Estimates for ideal, clean interfaces

compound; theory; remark; work of separation [J/m²]
P-3m1 platinum diselenide (0001)/P4_2/mnm manganese dioxide (100) junction; ML-predicted r2SCAN+rVV10; this method failed a lab check: work of separation; 0.43
P63/mmc Ti3Al(20-21) on I4/mmm Pa(110); ML-predicted r2SCAN+rVV10; -; 3.49
I41/amd Mo2N(001) on I-4 ZnIn2Te4(100); ML-predicted r2SCAN+rVV10; this method failed a lab check: work of separation; 1.65
I4/mcm Ir3Si(101)/Pnnm indium monosulfide (010) junction; ML-predicted r2SCAN+rVV10; this method failed a lab check: work of separation; 2.24
C49-structured titanium disilicide (111)–indium(101) interface; ML-predicted r2SCAN+rVV10; this method has passed no lab check, and failed one on pairs that react; 1.35
Fm-3m potassium fluoride (100)/Fm-3m calcium selenide (100) junction; ML-predicted r2SCAN+rVV10; -; 0.37
P6_3mc indium nitride (10-10)/C2/c yttrium orthosilicate (11-1) junction; ML-predicted r2SCAN+rVV10; -; 1.14
P6_3/mcm Hf5Al3N(10-11)/F-43m boron arsenide (110) junction; ML-predicted r2SCAN+rVV10; this method failed a lab check: work of separation; 2.58
I4/mcm cobalt distannide (101)/P-3m1 Hf2N2S(0001) junction; ML-predicted r2SCAN+rVV10; this method failed a lab check: work of separation; 0.82
Fm-3m ZrB12(100) on Fd-3m TiW(100) [bcc (100)]; ML-predicted r2SCAN+rVV10; -; 5.32
Pnma IrGe(101)/C2/m tantalum diantimonide (001) junction; ML-predicted r2SCAN+rVV10; -; 3.03
Fm-3m iridium(110)/P6_3/mmc BaAgP(0001) junction; ML-predicted r2SCAN+rVV10; this method failed a lab check: work of separation; 1.39